Formula, Space group, System, Functional, Remark, Result
K₂Hg₃Se₄, Ibam, (123) surface, ML-r2SCAN+rVV10, -, specific surface energy 0.34 J/m^2
C5H11NO, P21/c, "(001) surface, from the bulk band edges", ML-DFT-HSE06, -, valence band maximum below the vacuum level 6.46 eV
Ba₄Sr₂Mg₃O₉, P3̄m1, "(101̄1) surface, from the bulk band edges", ML-DFT-HSE06, -, valence band maximum below the vacuum level 4.15 eV
ScF₃(110) (Pm3̄m) on an YVO₄(100) (I4₁/amd) substrate, -, -, ML-r2SCAN+rVV10, this method failed a lab check, work of interfacial separation 1.44 J/m^2
39.9Ta₂O₅·30.8MgO·29.4SiO₂ glass, -, -, ML-r2SCAN+rVV10, a learned potential made the glass, modulus of elasticity in tension 92 GPa
TaNbCu₂O₇, R3m, -, ML-DFT-r2SCAN, -, B_0 177 GPa
Sr₂AlSbO₆, I4/m, -, ML-DFT-r2SCAN, -, valence-band hole effective mass 1.64 m₀
CuInSnSe₄, I4̄, "(001) surface, from the bulk band edges", ML-DFT-HSE06, -, valence band maximum below the vacuum level 5.72 eV
Al₃Sc(111)/scheelite-type BaWO₄(001), -, -, ML-r2SCAN+rVV10 with HSE06 band edges, -, n-type SBH 1.44 eV
CrNi2Ir, Cmcm, -, ML-DFT-r2SCAN, -, plasma energy ħω_p 3.65 eV
Sr₈Pa₃IrF₄₄, P1, -, ML-DFT-r2SCAN, -, valence-band hole effective mass 28.0 m₀
BaTi(PO4)2, Imm2, -, ML-DFT-r2SCAN, -, valence-band hole effective mass 3.4 m₀
PtGe₂(110) (Pnnm) on a PdSi(011) (Pnma) substrate, -, -, ML-r2SCAN+rVV10, this method failed a lab check, work of interfacial separation 2.01 J/m^2
zinc silicon phosphide, I4̄2d, -, ML-DFT-r2SCAN, -, valence-band hole effective mass 0.45 m₀
"KₓNa₁₋ₓTaO₃ (x = 0.5)/BaₓCa₁₋ₓTiO₃ (x = 0.5) heterojunction, (001) orientation, at the in-plane lattice constant of Ba₀.₅Pb₀.₅TiO₃", -, -, an ML model of a dielectric-dependent hybrid+SOC, this method failed a lab check, ΔE_c (Ba₀.₅Ca₀.₅TiO₃ relative to K₀.₅Na₀.₅TaO₃) -0.20 eV
Ti₃Mn₂V₄Zn, P4/nmm, (102) surface, ML-DFT-PBEsol, -, work function φ 4.27 eV
Fr₃PtH₅, P4/mbm, -, ML-DFT-r2SCAN, -, B_0 15.1 GPa
Ta₃Si₂, P4/mbm, -, ML-DFT-r2SCAN, -, orientation-averaged linear expansion coefficient α(300 K) 6.6 10⁻⁶/K
Ca₃La₆Ti₃RhSe₁₄, P4mm, -, "ML-r2SCAN+rVV10, from the Fermi surface", -, ⟨ω_p⟩ 1.47 eV
BaCu2SiTe4, P3121, -, ML-DFT-HSE06, -, estimated E_g 1.58 eV
MgTi4VC4N2, P-3m1, (01-13) surface, ML-DFT-r2SCAN, -, work function φ 3.96 eV
Fd-3m ZrW2(111) on I-42m Cu2CdSiTe4(110), -, -, ML-r2SCAN+rVV10, this method failed a lab check, work of interfacial separation 2.87 J/m^2
YNiBi(110) (F4̄3m)/Si₃N₄(101̄0) (P31c) junction, -, -, ML-r2SCAN+rVV10 with HSE06 band edges, -, ΔE_v (YNiBi relative to Si₃N₄) 2.44 eV
Na(110) on YOF(0001) (rhombohedral oxyfluoride structure), -, -, ML-r2SCAN+rVV10, this method failed a lab check, work of separation (WoS) 0.27 J/m^2